Estimates, from a fitted model

# ML-estimated Debye temperature [K]; ML-estimated heat of formation [eV/atom]; ML-estimated volume per atom [Å³]; ML-estimated bulk modulus [GPa]
Mn2 Mo1 Sb12 is 240 -0.06 25.2 64
Ga13 Rb3 is 260 -0.19 23.5 40.7
Li6 Rb2 Sb2 Se3 Te4 is 170 -0.9 28.5 18.5
Mn3 Nb1 is 410 -0.13 13.48 145
Gd2Ni15S15 is 360 -0.72 15.12 107
P3 Ru5 Zr1 is 410 -0.77 13.79 230
Ru1.24Mo0.01Sn is 280 -0.12 17.01 169
Ni2 Si1 Ta1 is 290 -0.54 12.56 217
C2 Ni1 is 630 0.33 8.27 224
Bi1 Cd1 Ga1 is 150 -0.04 27.4 42.3
B1 Er1 Ni1 is 340 -0.54 14.16 134
Mn1 O6 Sr2 Tm1 is 470 -3.0 12.94 149
Pt4 Se1 Yb1 (F-43m) is 210 -0.69 17.52 177
Fe1.55Pd1.45As is 240 -0.25 14.07 137
Ag2 Cd1 Se5 Sn1 Sr1 is 180 -0.75 26.0 40.7
O5 P4 is 320 -1.9 15.41 16.3